Surrogate-model predictions

fcc Ac (111) with a γ′-Cu3Al (021) overlayer by surrogate r²SCAN+rVV10 → ideal work of separation (W_sep) 2.5 J m-2
Fm-3m NbN(100) on I4/mmm Sr4P2O(001) by surrogate r²SCAN+rVV10 (remark: this method failed a lab check: work of separation) → ideal work of separation (W_sep) 0.9 J m-2
triclinic HfZrO4 (101) [baddeleyite (-101)] with a hexagonal LaCu2 (10-11) overlayer by surrogate r²SCAN+rVV10 (remark: this method failed a lab check: work of separation) → ideal work of separation (W_sep) 1.7 J m-2
I-42m Cu2HgGeS4(110) on C2/m Gd3BiO3(20-1) by surrogate r²SCAN+rVV10 → ideal work of separation (W_sep) 1.7 J m-2
hexagonal SrAgP (10-10) with a NaTl-type LiGa (100) overlayer by surrogate r²SCAN+rVV10 (remark: this method failed a lab check: work of separation) → ideal work of separation (W_sep) 1 J m-2
tetragonal Nb4N5 (100) with a B2 YAg (110) overlayer by surrogate r²SCAN+rVV10 → ideal work of separation (W_sep) 2.7 J m-2
trigonal GeO2 (10-11) with a fcc Au (111) overlayer by surrogate r²SCAN+rVV10 (remark: this method failed a lab check: work of separation) → ideal work of separation (W_sep) 1.2 J m-2
cubic C (110) with a monoclinic Ta2Se3 (10-1) overlayer by surrogate r²SCAN+rVV10 (remark: this method failed a lab check: work of separation) → ideal work of separation (W_sep) 1.2 J m-2
WC-type MoP (10-11) with an orthorhombic Cu2GeTe3 (101) overlayer by surrogate r²SCAN+rVV10 → ideal work of separation (W_sep) 2 J m-2
tetragonal CuAl2 (101) with a fcc Rh (111) overlayer by surrogate r²SCAN+rVV10 → ideal work of separation (W_sep) 4.5 J m-2
rhombohedral KErTe2 (10-14) with a C15 ScNi2 (110) overlayer by surrogate r²SCAN+rVV10 (remark: this method failed a lab check: work of separation) → ideal work of separation (W_sep) 1.5 J m-2
P4/mmm BaNb7O9(001) on Fm-3m LiI(100) by surrogate r²SCAN+rVV10 (remark: this method failed a lab check: work of separation) → ideal work of separation (W_sep) 0.8 J m-2
R-3m CaCN2(01-12) on P4/nmm PrOI(001) by surrogate r²SCAN+rVV10 → ideal work of separation (W_sep) 0.2 J m-2
Fdd2 Y3Ge5(001) on I41/amd YSi2(001) by surrogate r²SCAN+rVV10 → ideal work of separation (W_sep) 2 J m-2
hexagonal AlN (11-20) with an antifluorite Li2O (111) overlayer by surrogate r²SCAN+rVV10 → ideal work of separation (W_sep) 1.4 J m-2
P63/mmc ScTe(10-11) on Fm-3m MgSe(100) by surrogate r²SCAN+rVV10 (remark: this method failed a lab check: work of separation) → ideal work of separation (W_sep) 0.7 J m-2